La<sub>3</sub>Rh<sub>2</sub>CuIn<sub>3</sub> (No. 189) by ML-DFT (r2SCAN) => absorption of a small sphere in water (400 to 700 nm) 16.0 μm²/μm³
Mo2O6Rb (P42/mnm) by ML-DFT (r2SCAN) => size of the spin polarisation at Fermi level 45.9 %
NbIrRhGa (I-4m2) by ML-DFT (r2SCAN) => bulk over shear modulus 2.93
CaRh<sub>2</sub>O<sub>4</sub> (No. 88) by ML-DFT (r2SCAN) => mean longitudinal polar phonon 52.4 meV
Ba<sub>5</sub>In<sub>2</sub>Te<sub>8</sub> (No. 119) by ML-r2SCAN+rVV10 and r2SCAN => largest shear d 7.9 pC/N
ZrPtZn<sub>2</sub> (No. 111) by ML-DFT (r2SCAN) => Young's modulus 97 GPa
BeGa<sub>2</sub>TeS<sub>3</sub> (No. 1) by ML-r2SCAN+rVV10 => vibrational free energy (100 K) 43.3 meV/atom
TiRu6Pd (P4/mmm) by ML-DFT (r2SCAN) => spin polarisation of current 1 %